These calculated values have been blurred a little, so none is exact

approximate HSE06 gives a nitrogen–molybdenum defect pair (NO–MoIn) in bixbyite In<sub>2</sub>O<sub>3</sub> (remark: the host may rearrange around Mo_In–N_O(+4)) a (4+/2+) charge transition level above the VBM of 0.9 eV.
approximate HSE06 predicts that Ti on Hf's site next to interstitial O in monoclinic HfO2 (P21/c) has a pairing energy ((Ti<sub>Hf</sub>–O<sub>i</sub>) (q = -2) from Ti<sub>Hf</sub> (q = 0) + O<sub>i</sub> (q = -2), > 0 is attractive) of 0.45 eV.
approximate HSE06 predicts that a scandium–lanthanum defect pair (ScHf–LaZr) in ordered Hf<sub>0.5</sub>Zr<sub>0.5</sub>O<sub>2</sub> (Pc) (ordered mixed crystal) (remark: the host may rearrange around La_Zr–Sc_Hf(+2); the host may rearrange around La_Zr(+1); the host may rearrange around Sc_Hf(+1)) has a pairing energy ((La<sub>Zr</sub>–Sc<sub>Hf</sub>) (q = +2) from La<sub>Zr</sub> (q = +1) + Sc<sub>Hf</sub> (q = +1), > 0 is attractive) of 1.2 eV.
approximate r2SCAN predicts that the sulfur–vacancy pair moving on the arsenic sublattice in zinc-blende AlAs (+2 charge state) (remark: The guest and the vacancy have formal charges of one sign, so they may repel, and be kept together only by the definition) has a migration barrier for 3D percolation of 2.73 eV.
approximate HSE06 gives an oxygen–oxygen defect pair (O<sub>i</sub>–O<sub>i</sub>) in alpha-Al<sub>2</sub>O<sub>3</sub> (R-3c) a pairing energy ((O<sub>i</sub>–O<sub>i</sub>) (q = +2) from O<sub>i</sub> (q = +1) + O<sub>i</sub> (q = +1), > 0 is attractive) of 0.47 eV.
approximate HSE06 predicts that a selenium-vacancy complex (VSi–SeSi) in Si-I has a (+/0) charge transition level above the VBM of 0.74 eV.
approximate HSE06 gives a gallium–zinc defect pair (Ga<sub>i</sub>–Zn<sub>Ga</sub>) in β-Ga<sub>2</sub>O<sub>3</sub> a pairing energy ((Zn<sub>Ga</sub>–Ga<sub>i</sub>) (q = +2) from Zn<sub>Ga</sub> (q = -1) + Ga<sub>i</sub> (q = +3), > 0 is attractive) of 2.71 eV.
approximate r2SCAN predicts that sulfur diffusing interstitially in garnet Al<sub>5</sub>Y<sub>3</sub>O<sub>12</sub> (+2 charge state) has a migration barrier for 3D percolation of 1.16 eV.
approximate HSE06 predicts that a hydrogen–carbon defect pair (H<sub>i</sub>–C<sub>B</sub>) in h-BN (P6<sub>3</sub>/mmc) has a pairing energy (E<sub>F</sub> = E<sub>v</sub> + E<sub>g</sub>/2, > 0 is attractive) of 2.07 eV.
approximate HSE06 gives Ge on Si's site next to a vacancy of Si in 4H-SiC (P63mc) (remark: Ge_Si–v_Si(+1) can rearrange into a lower defect; Ge_Si–v_Si(0) can rearrange into a lower defect; Ge_Si–v_Si can rearrange into a lower defect; at or just beyond a band edge in HSE06) a (+/0) charge transition level below the CBM of 3.21 eV.
approximate HSE06 predicts that a potassium–carbon defect pair (K<sub>i</sub>–C<sub>O</sub>) in quartz (SiO<sub>2</sub>) (P3<sub>2</sub>21) (remark: C_O–K_i(+2) may not be converged) has a pairing energy ((C<sub>O</sub>–K<sub>i</sub>) (q = +2) from C<sub>O</sub> (q = +1) + K<sub>i</sub> (q = +1), > 0 is attractive) of 0.01 eV.
approximate HSE06 predicts that a hydrogen–vacancy defect pair (H<sub>i</sub>–V<sub>Te</sub>) in zinc-blende CdTe has a pairing energy ((V<sub>Te</sub>–H<sub>i</sub>) (q = +3) from V<sub>Te</sub> (q = +2) + H<sub>i</sub> (q = +1), > 0 is attractive) of -0.6 eV.